AlTiSe2 (space group R3m, No. 160) by ML-r2SCAN => interband ε2 (0.75 eV) 14.9